Estimates from a network trained on simulations.

Rb3AsS2 in R32 / ML-r2SCAN shifted to the HSE06 gap / predicted onset–gap separation (E_onset − E_gap) 0.13 eV
hexagonal Ac2AgPTe2 in #194 / ML-r²SCAN / cell volume per atom 32 Å³/atom
hexagonal Sc2Ni12B7 in #174 / ML-r²SCAN / magnetic moment per atom 0.00 μ_B/atom
tetragonal Ca4CoPd4Pt in #87 / ML-r²SCAN / ρ × λ (worst axis) 39 ×10⁻¹⁶ Ω m²